Approximate values: calculated results with some random noise added.

Next is P63/mmc Ti3SiC2(0001) on Fm-3m GeTe(111) (remark: this method failed a lab check: a barrier's change between two metals on one substrate), where approximate r2SCAN+rVV10 with HSE06 band edges puts the electron barrier at about 0.09 eV.
The valence offset (film less substrate) obtained with approximate r2SCAN+rVV10 with HSE06 band edges for Pnnm FeP2(101) on C2/m Al2O3(100) is about 2.30 eV.
We report the approximate DFT-r2SCAN lowest energy found relative to the nearest pair (charge -1, 3.15 Å apart) for the scandium-silicon pair (Sc(Si)–Si(C)) in 4H-SiC as -1.2 eV.
In this work, the segregation energy from the bulk for a-Ti₀.₅₀Si₀.₅₀/Si interface model 1 with S_Si in plane 5 (site 4, 4 Si in the first shell) at the approximate r2SCAN (Ansatz, unrelaxed) level is -0.1 eV.
Within the approximate LDA (Quantum ESPRESSO, on a learned potential's structure, mesh ang: 32) approximation, the segregation energy per defect for a Σ11(113) GB in Rh with interstitial H at site 1 takes the value about -0.31 eV.
The segregation energy (from the interior of In0.25Ga0.75N) that approximate DFT-HSE06 assigns to S in place of N at the interface of In0.25Ga0.75N on GaN(0001) (2.85×10¹⁴ per cm²) is -0.10 eV.
As for SnS₂/In2Se3-oct bilayer, the electron barrier from the lower sheet into the upper with approximate r2SCAN+rVV10 with HSE06 band edges comes out at 0.14 eV.
Within approximate DFT-HSE06, the migration barrier (in all three dimensions) for N migration by the interstitial mechanism in Cu2O (Pn-3m, cuprite, charge +1, unpaired electrons: 2) comes to about 0.78 eV.
According to approximate DFT-r2SCAN, the binding energy (positive if they attract) (v_Ca(-2) + F_i(0) → v_Ca–F_i(-2)) for the vacancy-fluorine pair (v(Ca)–Fᵢ) in CaF₂ (Fm3̄m, cubic) equals about 0.52 eV.
For an Y₂Ge₂O₇(001)/SrNiF₆(101̄0) junction, we find the approximate r2SCAN+rVV10 with HSE06 band edges conduction offset (film less substrate) to be 4.1 eV.
In approximate r2SCAN+rVV10, the work of separation associated with Zn(0001) bonded to CaCO₃(101̄4) (remark: this method failed its lab check) is about 0.7 J/m².
